Surrogate-model predictions

A N–Li defect pair (NO–LiAl) in θ-aluminum oxide was studied in ML-predicted DFT-HSE06 (remark: shallow levels aren't counted), where its charge-state transition level (+/0) referenced to the VBM equals 1.9 eV.

A Pd–Ge defect pair (PdSi–GeSi) in silicon was studied in ML-estimated DFT-HSE06 (remark: shallow levels aren't counted), where its charge-state transition level (+/0) referenced to the VBM equals 0.32 eV.

Within ML-DFT-HSE06, a Ti–Nb defect pair (TiHf–NbHf) in baddeleyite-type hafnia (remark: shallow levels aren't counted) is found to have a charge-state transition level (2-/3-) referenced to the VBM of 5.49 eV.

A Cl–Al defect pair (ClSi–AlC) in 4H-silicon carbide was studied in estimated DFT-HSE06 (remark: shallow levels aren't counted), where its charge-state transition level (+/0) referenced to the VBM equals 1.79 eV.